Estimated by a model fitted to DFT

ferroelectric orthorhombic hafnium oxide, (Si_O + H_i) complex by surrogate HSE06 (remark: shallow levels aren't counted) -> transition level ε(+7/+5) measured from the VBM 1.83 eV